{"formula": "Mn4LaAcGe2N2", "sg": "Cmcm, No. 63", "xc": "ML-r²SCAN", "logarithmic volume derivative of the magnetic moment": 0.7}
{"formula": "BeTe(110) [F-43m]/HfO2(001) [P4_2/nmc]", "xc": "ML-r2SCAN+rVV10", "d_min (film–substrate) [Å]": 1.6}